Surrogate-model predictions

## Fm-3m Rh(100) on Fm-3m PaAs(100)
ML-predicted r2SCAN+rVV10 results
work of separation: 4.8 J/m²

## In(101) on YOF(0001) (rhombohedral oxyfluoride structure)
ML-predicted r2SCAN+rVV10 results
remark: this method failed a lab check: a work of adhesion's change between two substrates
work of separation: 0.31 J/m²

## tetragonal titanium trialuminide (101)/hexagonal Pm (0001) stack
ML-predicted r2SCAN+rVV10 results
work of separation: 2.69 J/m²

## hexagonal tungsten carbide (10-10)/orthorhombic lanthanum indate (100) stack
ML-predicted r2SCAN+rVV10 results
remark: this method failed a lab check: work of separation
work of separation: 1.89 J/m²

## NiAs-type rhodium monotelluride (10-10)/cubic magnesium germanide (110) stack
ML-predicted r2SCAN+rVV10 results
remark: this method failed a lab check: work of separation
work of separation: 1.03 J/m²

## rhombohedral SnSb2Te4 (0001)/cubic rubidium telluride (111) stack
ML-predicted r2SCAN+rVV10 results
work of separation: 0.22 J/m²

## CrSi2-type niobium digermanide (10-11)/hexagonal scandium monotelluride (10-10) stack
ML-predicted r2SCAN+rVV10 results
work of separation: 1 J/m²

## hexagonal Pt2Si3 (0001)/indium monoselenide (0001) (P63/mmc) stack
ML-predicted r2SCAN+rVV10 results
remark: this method failed a lab check: work of separation
work of separation: 0.8 J/m²

## hexagonal tantalum disilicide (0001)/hexagonal scandium diboride (10-11) stack
ML-predicted r2SCAN+rVV10 results
work of separation: 3.4 J/m²

## P6322 Ni3N(0001) on I4/mcm Ir3Si(101)
ML-predicted r2SCAN+rVV10 results
work of separation: 4.98 J/m²

## monoclinic tantalum diarsenide (20-1)/cubic PtAl (100) stack
ML-predicted r2SCAN+rVV10 results
work of separation: 1.97 J/m²

## Fm-3m Al(111) on R-3m Ba3V2O8(0001)
ML-predicted r2SCAN+rVV10 results
remark: this method failed a lab check: work of separation
work of separation: 0.31 J/m²

## hexagonal NdGa2 (10-11)/tetragonal lead titanate (100) stack
ML-predicted r2SCAN+rVV10 results
remark: this method failed a lab check: work of separation
work of separation: 2.1 J/m²

## CrB-type tantalum monoboride (111)/orthorhombic Pb2OClF (001) stack
ML-predicted r2SCAN+rVV10 results
remark: this method failed a lab check: work of separation
work of separation: 1.31 J/m²

## P63mc MoN(11-20) on Pnnm PtGe2(010)
ML-predicted r2SCAN+rVV10 results
work of separation: 2.42 J/m²

## I4/mmm MoSi2(001) on Fd-3m Y2Ti2O7(100)
ML-predicted r2SCAN+rVV10 results
remark: this method failed a lab check: work of separation
work of separation: 1.65 J/m²

## trigonal MgO2H2 (0001)/tetragonal zinc fluoride (101) stack
ML-predicted r2SCAN+rVV10 results
work of separation: 0.42 J/m²

## tetragonal lanthanum copper oxyselenide (101)/orthorhombic silver sulfate (001) stack
ML-predicted r2SCAN+rVV10 results
work of separation: 1.15 J/m²

## palladium (111)/palladium monosilicide (111)
ML-predicted r2SCAN+rVV10 results
remark: this method has passed no lab check, and failed one on pairs that react
work of separation: 3.73 J/m²

## body-centered cubic niobium (110)/inverse perovskite Ti3InN (100) stack
ML-predicted r2SCAN+rVV10 results
work of separation: 3.81 J/m²

## cubic PdCu3 (100)/cubic LaZn (110) stack
ML-predicted r2SCAN+rVV10 results
work of separation: 2.96 J/m²

## L12 TmIn3 (100)/orthorhombic AlO2H (100) stack
ML-predicted r2SCAN+rVV10 results
remark: this method failed a lab check: work of separation
work of separation: 0.81 J/m²

## cubic V3Ge (110)/orthorhombic Ta5B6 (010) stack
ML-predicted r2SCAN+rVV10 results
work of separation: 5.81 J/m²

## hexagonal tungsten carbide (11-20)/cubic copper(I) iodide (110) stack
ML-predicted r2SCAN+rVV10 results
remark: this method failed a lab check: work of separation
work of separation: 1.52 J/m²

## orthorhombic BaPd (010)/cubic KHgF3 (110) stack
ML-predicted r2SCAN+rVV10 results
remark: this method failed a lab check: work of separation
work of separation: 3.03 J/m²

## tetragonal tetrapalladium sulfide (100)/tetragonal molybdenum dioxide (101) stack
ML-predicted r2SCAN+rVV10 results
work of separation: 2.36 J/m²

## marcasite-type nickel diantimonide (010)/cubic ZrIr3 (100) stack
ML-predicted r2SCAN+rVV10 results
work of separation: 3.13 J/m²

## Fd-3m YIr2(110) on R-3c RhF3(01-12)
ML-predicted r2SCAN+rVV10 results
remark: this method failed a lab check: work of separation
work of separation: 3.35 J/m²

## hexagonal Ta4AlC3 (0001)/tetragonal Pd4Se (001) stack
ML-predicted r2SCAN+rVV10 results
work of separation: 4.94 J/m²

## tetragonal diplatinum silicide (101)/cubic ZrMo2 (110) stack
ML-predicted r2SCAN+rVV10 results
work of separation: 4.22 J/m²

## t-HfO2 (100)/cubic barium zirconate (110) stack
ML-predicted r2SCAN+rVV10 results
work of separation: 2 J/m²

## monoclinic gallium(III) selenide (010)/tetragonal HgCdTe2 (112) [zincblende (110)] stack
ML-predicted r2SCAN+rVV10 results
work of separation: 0.34 J/m²